Crystal; Symmetry; Functional; Remark; Result
Ba7Th(BO3)6; R-3, No. 148; ML-r²SCAN shifted to the HSE06 gap; -; predicted onset above band gap 0.536 eV
HfTi4CrSi4P; P-62m, No. 189; ML-r²SCAN; -; reflectance (450 nm) 47.1 %
Ba2Au4Mg; C2/m, No. 12; ML-r²SCAN; -; reflectance (650 nm) 53.3 %
Sr9Ge3Te10Se2; Fmmm, No. 69; ML-r²SCAN+rVV10 shifted to the HSE06 gap; -; refractive index at long wavelengths 2.73
V2NbW2; C2/m, No. 12; ML-r²SCAN; -; interband ε2 (5 eV) 20.0
Li2Fe2OsO6; C2/m, No. 12; ML-r²SCAN; -; predicted least direct gap with spin-orbit coupling 0.44 eV
LiVO2(ClO3)2; P21/c; ML-r²SCAN shifted to the HSE06 gap; -; refractive index at long wavelengths 1.84
W2C(101) (Pbcn)/Rb2PtC2(11-20) (P-3m1) contact; -; ML-r²SCAN+rVV10 with HSE06 band edges; this method failed a lab check; hole barrier 1.17 eV
AuZn(110) (Pm-3m)/GeAsSe(001) (Pnna) stack, coincidence cell 2; -; ML-r²SCAN+rVV10; -; interface dipole 0.44 eV
NaCuPdBr5; C2/c; ML-r²SCAN+rVV10; -; formation energy with spin-orbit coupling -0.69 eV/atom
PtGa2; P-3m1; ML-r²SCAN+rVV10; -; cohesive energy 4.62 eV/atom
C12H14N2O4SZn; P-1, No. 2; ML-r²SCAN+rVV10; -; distance to the next conduction band 0.11 eV
Rb3BiLi2Te6; C2/m, No. 12; ML-r²SCAN+rVV10 shifted to the HSE06 gap; -; predicted onset above band gap 0.286 eV
CoGa(110) (Pm-3m)/Sc2Te3(001) (Fddd) contact; -; ML-r²SCAN+rVV10 with HSE06 band edges; this method failed a lab check; hole barrier 0.19 eV
Sr2CoIr3Sn4; P-4m2, No. 115; ML-r²SCAN; -; absorption of a small sphere in water (400 to 700 nm) 24.7 μm²/μm³
NaVO(AsO4); Pnma, No. 62; ML-r²SCAN+U shifted to the HSE06 gap; -; efficiency of an ideal solar cell 0.5 μm thick by direct absorption 0.8 %